Estimates for ideal, clean interfaces

When the tetragonal Hf<sub>3</sub>Ge(110)/bcc Ta(110) interface is calculated with estimated r²SCAN+rVV10, the work of separation is 4.42 J/m². When the Y(0001)/PtSi(111) (MnP structure) interface is calculated with estimated r²SCAN+rVV10 (remark: this method has passed no lab check, and failed one on pairs that react), the work of separation is 3.68 J/m². When the cubic Cu<sub>3</sub>NbSe<sub>4</sub>(100)/orthorhombic SrHfO<sub>3</sub>(010) interface is calculated with estimated r²SCAN+rVV10, the work of separation is 1.06 J/m². We ran estimated r²SCAN+rVV10 on the tetragonal TaP(001)/orthorhombic Si<sub>2</sub>CN<sub>4</sub>(100) interface (remark: this method failed a lab check: work of separation) and found that its work of separation is 3.07 J/m². When the cubic Pd<sub>3</sub>Sn(100)/rock-salt KH(100) interface is calculated with estimated r²SCAN+rVV10 (remark: this method failed a lab check: work of separation), the work of separation is 1.45 J/m². We ran estimated r²SCAN+rVV10 on Os(0001) on Na2O(111) (antifluorite structure) (remark: this method failed a lab check: a work of adhesion's change between two substrates) and found that its work of separation is 0.75 J/m². When the hexagonal Ru(0001)/trigonal GaAsO<sub>4</sub>(0001) interface is calculated with estimated r²SCAN+rVV10 (remark: this method failed a lab check: work of separation), the work of separation is 1.85 J/m². When the hexagonal LiO(11-20)/orthorhombic AlGaN<sub>2</sub>(100) [wurtzite (11-20)] interface is calculated with estimated r²SCAN+rVV10, the work of separation is 1.75 J/m². When the orthorhombic YSi(001)/tetragonal AlInP<sub>2</sub>(112) [zincblende (110)] interface is calculated with estimated r²SCAN+rVV10 (remark: this method failed a lab check: work of separation), the work of separation is 1.25 J/m². We ran estimated r²SCAN+rVV10 on the β-Mo<sub>2</sub>N(001)/orthorhombic Ba<sub>2</sub>PdF<sub>6</sub>(100) interface (remark: this method failed a lab check: work of separation) and found that its work of separation is 1.43 J/m². We ran estimated r²SCAN+rVV10 on the TaN(10-11) (P-6m2)/rhombohedral Ba<sub>2</sub>PCl(0001) interface (remark: this method failed a lab check: work of separation) and found that its work of separation is 0.91 J/m². When the cubic PdCu<sub>3</sub>(100)/matlockite-type PbBrF(001) interface is calculated with estimated r²SCAN+rVV10 (remark: this method failed a lab check: work of separation), the work of separation is 0.57 J/m². When the rhombohedral Ca<sub>2</sub>PI(10-14)/PbFCl-type BaHCl(001) interface is calculated with estimated r²SCAN+rVV10, the work of separation is 0.75 J/m². When Pm-3n Nb3Pt(111) on P4/mmm FePt(101) is calculated with estimated r²SCAN+rVV10, the work of separation is 3.9 J/m². When the oP<sub>10</sub>-CrB<sub>4</sub>(001)/cubic BAs(110) interface is calculated with estimated r²SCAN+rVV10 (remark: this method failed a lab check: work of separation), the work of separation is 2.95 J/m². When the PbFCl-type LaSF(001)/orthorhombic ScAlN<sub>2</sub>(110) [wurtzite (10-10)] interface is calculated with estimated r²SCAN+rVV10, the work of separation is 1.01 J/m². When P63/mmc Al5C3N(0001) on P63/mmc TlInS2(0001) is calculated with estimated r²SCAN+rVV10, the work of separation is 0.28 J/m². We ran estimated r²SCAN+rVV10 on P63/mmc Zn(0001) on Pm-3m YPd3(111) and found that its work of separation is 2.38 J/m². We ran estimated r²SCAN+rVV10 on the AlB2-type YSi<sub>2</sub>(10-10)/tetragonal Si<sub>3</sub>Ge(110) [diamond structure (100)] interface (remark: this method failed a lab check: work of separation) and found that its work of separation is 2.44 J/m². When the hexagonal ZrB<sub>2</sub>(0001)/hexagonal CuAlO<sub>2</sub>(10-10) interface is calculated with estimated r²SCAN+rVV10 (remark: this method failed a lab check: work of separation), the work of separation is 2.54 J/m². When the L12 CuAu<sub>3</sub>(100)/double perovskite Ca<sub>3</sub>WO<sub>6</sub>(10-1) interface is calculated with estimated r²SCAN+rVV10 (remark: this method failed a lab check: work of separation), the work of separation is 1.24 J/m². When Fm-3m Ir(100) on Pnnm CaCl2(110) is calculated with estimated r²SCAN+rVV10 (remark: this method failed a lab check: work of separation), the work of separation is 0.65 J/m². When P63/mmc Nb2AlC(0001) on I4/mmm TiAl3(001) is calculated with estimated r²SCAN+rVV10, the work of separation is 4.62 J/m². We ran estimated r²SCAN+rVV10 on the TiSi<sub>2</sub>(010) (Cmcm)/cubic Y<sub>2</sub>Ti<sub>2</sub>O<sub>7</sub>(100) interface (remark: this method failed a lab check: work of separation) and found that its work of separation is 1.62 J/m². When the cubic LaMg(110)/cubic CeO<sub>2</sub>(110) interface is calculated with estimated r²SCAN+rVV10 (remark: this method failed a lab check: work of separation), the work of separation is 2.88 J/m². We ran estimated r²SCAN+rVV10 on the α-V<sub>3</sub>S(101)/fcc Th(100) interface and found that its work of separation is 2.76 J/m². We ran estimated r²SCAN+rVV10 on F-43m GaP(100) on I4/mmm Sr3Ti2O7(001) and found that its work of separation is 1.19 J/m². We ran estimated r²SCAN+rVV10 on the hexagonal K<sub>3</sub>P(10-10)/wolframite NiWO<sub>4</sub>(120) interface and found that its work of separation is 1.1 J/m². When Fd-3m ZrW2(110) on R-3c RhF3(01-12) is calculated with estimated r²SCAN+rVV10 (remark: this method failed a lab check: work of separation), the work of separation is 3.5 J/m². When the orthorhombic Ni<sub>3</sub>B(010)/bcc Na(110) interface is calculated with estimated r²SCAN+rVV10, the work of separation is 1.72 J/m². We ran estimated r²SCAN+rVV10 on the tetragonal CuGaSe<sub>2</sub>(101)/tetragonal TeO<sub>2</sub>(110) interface and found that its work of separation is 0.7 J/m². We ran estimated r²SCAN+rVV10 on the orthorhombic VB(010)/hexagonal Tb(0001) interface and found that its work of separation is 3.9 J/m².